melt-quenched amorphous Te-Ge-Si-Ga (30 at.% Ge, 27 at.% Si and 5 at.% Ga, balance Te) was studied in an ML model of a learned potential, where its mass per unit volume equals 4.67 g/cm^3.
melt-quenched amorphous As-Ga-Te-Se (22 at.% Ga, 20 at.% Te and 19 at.% Se, balance As) was studied in an ML model of a learned potential, where its mass per unit volume equals 4.86 g/cm^3.
amorphous Si6S94 was studied in an ML model of a learned potential, where its mass per unit volume equals 1.93 g/cm^3.
Within an ML model of a learned potential, melt-quenched amorphous Sb-Se (47 at.% Se, balance Sb) is found to have a mass per unit volume of 5.48 g/cm^3.